Surrogate-model predictions

{"formula": "monoclinic HfO2", "case": "single Na atom replacing Hf as a nearest neighbour of the Ni-on-Hf substitution", "xc": "ML-predicted HSE06", "charge-neutral pair binding energy [eV]": 1.11}
{"formula": "4H-silicon carbide", "case": "complex of vanadium at the Si position and a Cl interstitial", "xc": "ML-DFT-HSE06", "binding energy (positive if they attract) (vanadium_Si(-1) + Cl_i(-1) → vanadium_Si–Cl_i(-2)) [eV]": 0.67}
{"formula": "sapphire (Al2O3)", "case": "nearest-neighbour pair of a single Te atom replacing O and Fe on the Al sublattice", "xc": "ML-estimated HSE06", "neutral complex dissociation energy [eV]": 0.9}
{"formula": "diamond cubic Si", "sg": "Fd-3m", "case": "complex of interstitial Fe and interstitial O", "xc": "ML-estimated HSE06", "equilibrium binding energy at mid-gap [eV]": 0.44}
{"formula": "wurtzite GaN", "case": "complex of sodium at a gallium site and a Cl_i interstitial", "xc": "ML-estimated HSE06", "complex binding energy with E_F at mid-gap [eV]": 1.85}